Estimated by a model fitted to DFT

Q: What does ML-r2SCAN+rVV10 give for Sr (10-11)/Th3N4 (0001) (remark: this method failed a lab check: work of separation)?
A: The W_sep is 1 J/m².

Q: What does ML-r2SCAN+rVV10 give for PtCoO2 (0001)/SrTiN2 (001) (remark: this method failed a lab check: work of separation)?
A: The W_sep is 2.5 J/m².

Q: What does ML-r2SCAN+rVV10 give for TbZn (110)/NbAs (101)?
A: The W_sep is 2.7 J/m².

Task: estimate the ML-r2SCAN+rVV10 result for C2/m Ti8Se3(001) on P63/mmc Hf(10-10).
Answer: W_sep 3.2 J/m²

Q: What does ML-r2SCAN+rVV10 give for LiPb (11-20)/TaSb2 (20-1)?
A: The W_sep is 0.9 J/m².

Task: estimate the ML-r2SCAN+rVV10 result for CaBr2 (010)/InGaO3 (10-12).
Answer: W_sep 0.9 J/m²

Task: estimate the ML-r2SCAN+rVV10 result for YbSi2 (11-20)/Mg3NF3 (100) (remark: this method failed a lab check: work of separation).
Answer: W_sep 0.8 J/m²

Task: estimate the ML-r2SCAN+rVV10 result for TiIr3 (110)/SnO2 (100) (remark: this method failed a lab check: work of separation).
Answer: W_sep 2.6 J/m²

Task: estimate the ML-r2SCAN+rVV10 result for I-4 Zr3Te(110) on Fm-3m LaN(100) (remark: this method failed a lab check: work of separation).
Answer: W_sep 2.1 J/m²

Task: estimate the ML-r2SCAN+rVV10 result for Ir2Si (010)/TlAlF4 (001) (remark: this method failed a lab check: work of separation).
Answer: W_sep 0.4 J/m²

Task: estimate the ML-r2SCAN+rVV10 result for YZn (100)/BaZrO3 (110) (remark: this method failed a lab check: work of separation).
Answer: W_sep 2.1 J/m²

Task: estimate the ML-r2SCAN+rVV10 result for I4/mmm Y2BiO2(101) on R-3m RbYS2(11-20) (remark: this method failed a lab check: work of separation).
Answer: W_sep 0.9 J/m²

Q: What does ML-r2SCAN+rVV10 give for WN (10-12)/MgAl2O4 (100) (remark: this method failed a lab check: work of separation)?
A: The W_sep is 2.6 J/m².

Q: What does ML-r2SCAN+rVV10 give for Fd-3m SrPd2(100) on Pmmn Cu3Sn(001)?
A: The W_sep is 2.2 J/m².

Q: What does ML-r2SCAN+rVV10 give for ThNi2 (10-10)/BaTe (100) (remark: this method failed a lab check: work of separation)?
A: The W_sep is 1.2 J/m².

Q: What does ML-r2SCAN+rVV10 give for Fm-3m ScAs(100) on R-3m LiRhO2(10-14) (remark: this method failed a lab check: work of separation)?
A: The W_sep is 1.8 J/m².

Task: estimate the ML-r2SCAN+rVV10 result for Fd-3m Ge(110) on P4/nmm LaOCl(001).
Answer: W_sep 0.2 J/m²

Q: What does ML-r2SCAN+rVV10 give for P-3m1 MgCl2(0001) on I41/amd YVO4(100)?
A: The W_sep is 0.3 J/m².

Q: What does ML-r2SCAN+rVV10 give for SiSe2 (010)/Hf2N2S (0001)?
A: The W_sep is 0.2 J/m².

Q: What does ML-r2SCAN+rVV10 give for PtSb (10-11)/SrNiF6 (11-20) (remark: this method failed a lab check: work of separation)?
A: The W_sep is 1.2 J/m².

Q: What does ML-r2SCAN+rVV10 give for SrSn (111)/MoP (10-10)?
A: The W_sep is 1.7 J/m².

Task: estimate the ML-r2SCAN+rVV10 result for Pt3Sn(111) on V2O5(001) (shcherbinaite structure) (remark: this method failed a lab check: a work of adhesion's change between two substrates).
Answer: W_sep 0.8 J/m²

Q: What does ML-r2SCAN+rVV10 give for CrB (010)/Ir (111)?
A: The W_sep is 5.6 J/m².

Q: What does ML-r2SCAN+rVV10 give for Re (0001) deposited on KTaO3 (110) (remark: this method failed a lab check: a work of adhesion's change between two substrates)?
A: The W_sep is 0.9 J/m².

Task: estimate the ML-r2SCAN+rVV10 result for Ta4N5 (100)/TmAu (100).
Answer: W_sep 3.3 J/m²

Task: estimate the ML-r2SCAN+rVV10 result for Co2AlSi2 (0001)/cubic ZnS (111)A (remark: this method failed a lab check: work of separation).
Answer: W_sep 1.2 J/m²

Task: estimate the ML-r2SCAN+rVV10 result for Ta3Al2C (100)/CaTe (100) (remark: this method failed a lab check: work of separation).
Answer: W_sep 1.2 J/m²

Q: What does ML-r2SCAN+rVV10 give for Cu2CdSnTe4 (101)/GeS (100)?
A: The W_sep is 0.3 J/m².

Q: What does ML-r2SCAN+rVV10 give for Cmcm CrB(111) on Im-3m Na(100)?
A: The W_sep is 1.3 J/m².

Task: estimate the ML-r2SCAN+rVV10 result for MgAu (100)/LaRh (010).
Answer: W_sep 2 J/m²

Task: estimate the ML-r2SCAN+rVV10 result for Sr3Ti2O7 (001)/BaMoO4 (001).
Answer: W_sep 0.9 J/m²

Task: estimate the ML-r2SCAN+rVV10 result for SrTl (111)/ScSb (100).
Answer: W_sep 1.1 J/m²